Neural-network predictions (not first-principles results):

- trigonal Pr3MgIn2 (space group P-3m1, #164), (01-16)-oriented surface: ML-r2SCAN meta-GGA surface formation energy 0.96 J/m²
- orthorhombic Cs2Ag2TiTe4 (space group C222, #21): ML-r2SCAN+rVV10 estimated Eg 1.14 eV
- trigonal Sc2MoC3 (space group P-3m1, #164): ML-r2SCAN meta-GGA E_f -0.50 eV per atom
- Mg2Cu/Ga2AsSb(110): ML-r2SCAN meta-GGA interface energy per unit area 0.27 J/m²
- amorphous Si76Al18Ti6 oxide: ML-HSE06 hybrid DFT (remark: a learned potential made the glass) estimated energy gap including band tails 4.84 eV
- amorphous Al0.43Hf0.39La0.18O1.7: ML-r2SCAN+rVV10 (remark: a learned potential made the glass) formation energy relative to the pure elements -3.55 eV per atom
- benitoite-type KCaP3O9, antisite calcium on the potassium sublattice: ML-DD-RSH-CAM (remark: further charges may be stable) donor level (0/+) above Ev 8.25 eV
- hexagonal C(0001) on monoclinic AlNbO4(001): ML-r2SCAN+rVV10 (remark: this method failed a lab check) work per unit area to separate the interface into two free surfaces 0.31 J/m²
- Ta3Au/ZnSe(001): ML-r2SCAN meta-GGA interface energy per unit area 0.85 J/m²
- cubic zinc (Zn) (space group Pm-3n, #223), dilute Mo impurity: ML-r2SCAN meta-GGA solution enthalpy referenced to the pure solute element 1.09 eV
- orthorhombic CaSiC4 (space group Cmmm, #65): ML-r2SCAN meta-GGA estimated Eg 0.00 eV
- amorphous Ge13Se87: ML-r2SCAN+D3 (remark: a learned potential made the glass) energy of formation (E_form) -0.02 eV per atom
- film of crystalline MoNi on amorphous ZrO2, interfacial oxygen 4.5 nm⁻²: ML-r2SCAN meta-GGA (remark: a learned potential made the glass; this method failed a lab check) Φm,eff 4.51 eV
- trigonal Ca3Al3NbSi2O14 (space group P321, #150), chlorine-on-oxygen substitution: ML-r2SCAN with HSE06 band edges (remark: further charges may be stable) acceptor level (-/0) above Ev 4.91 eV
- triclinic HfZrO4(110) [baddeleyite (110)] grown on orthorhombic Rb2Se3(010), lattice match 2: ML-r2SCAN+rVV10 with HSE06 band edges band offset VBM(HfZrO4) − VBM(Rb2Se3) -1.88 eV
- monoclinic Li3GaGeSe5 (space group Cc, #9), at T = 300 K: ML-r2SCAN+rVV10 monoisotopic lattice thermal conductivity 3.5 W/mK
- orthorhombic AgGaTeSe (space group I212121, #24), interstitial oxygen: an ML model of the study of a defect (r2SCAN+rVV10, against HSE06's band edges) (remark: further charges may be stable) defect formation energy at mid-gap under the most favorable growth conditions 1.66 eV
- bcc Nb(110)/monazite NdPO4(001) interface: ML-r2SCAN+rVV10 with HSE06 band edges (remark: this method failed a lab check; 4f levels left out) barrier height ΦBn 2.60 eV
- monoclinic Sn5NbIn5 (space group Cm, #8): ML-r2SCAN meta-GGA G 18.8 GPa
- In0.375Ga0.625As/Hg0.3125Mg0.6875S0.9375Te0.0625 heterojunction on GaAs(110): ML-HSE06+SOC (remark: this method failed a lab check) band offset CBM(Hg0.3125Mg0.6875S0.9375Te0.0625) − CBM(In0.375Ga0.625As) -0.01 eV
- rhombohedral MgCo12B6 (space group R-3m, #166), (10-11)-oriented surface: ML-r2SCAN meta-GGA work function Φ 4.35 eV
- In0.25Ga0.75As/AlAs0.5Sb0.5 on GaAs(001): ML-HSE06+SOC (remark: this method failed a lab check) band offset VBM(In0.25Ga0.75As) − VBM(AlAs0.5Sb0.5) -0.12 eV
- Rb2HgAt2Cl2 (space group P21/m), (111) surface: ML-r2SCAN+rVV10 surface formation energy 0.19 J/m²
- monoclinic K3Er2RhS6 (space group C2/m, #12), strontium-on-potassium substitution: ML-r2SCAN with HSE06 band edges (remark: further charges may be stable; 4f levels left out) acceptor level (-/0) above Ev 2.37 eV